Estimated by a model fitted to DFT

| Crystal | Case | Theory | Remark | +1/0 level, VBM-referenced [eV] |
|---|---|---|---|---|
| monoclinic HfO2 | Li on Hf's site next to Zr on Hf's site | surrogate HSE06 | shallow levels aren't counted | 0.67 |